README: all listed values are machine-learned estimates of what the stated method would give and should not be cited as calculations or measurements. Some random noise has been added.

We report the ML-HSE06 binding energy (positive if they attract) (between neutral defects) for the Ti$_{\mathrm{i}}$-N$_{\mathrm{O}}$ complex in A-La$_2$O$_3$ as about 4.6 eV.
For the binding energy (positive if they attract) (between neutral defects) for a Hf–F defect pair (Hfᵢ–F_Sb) in gallium antimonide (GaSb), the ML-HSE06 value is 2.01 eV.
With ML-HSE06, the complex binding energy for neutral defects (energy released on pairing) for a vacancy of O next to interstitial Pt in alpha-SnO (P4/nmm) is 1.9 eV.
ML-HSE06 pair binding energy (energy of the isolated neutral defects minus that of the neutral pair) for one Nb atom adsorbed on the sheet immediately neighbouring a single C adatom in ML MoTe$_2$: 1.2 eV.
Based on ML-HSE06, the binding energy (positive if they attract) (between neutral defects) for the aluminum–phosphorus complex (Al_Hf–P_Hf) in monoclinic hafnium oxide (P21/c, no. 14) is estimated at 5.8 eV.
The binding energy Eb (neutral pair from neutral constituents, positive if bound) obtained with ML-HSE06 for the V(Cu)-Cd(Cu) associate in cuprite Cu2O is 2.4 eV.
The ML-HSE06 data give the pairing energy (neutral defects, isolated defects minus complex) for a complex of a vanadium dopant on a tin site and a chromium dopant on a tin site in cassiterite (SnO2) as 2.0 eV.
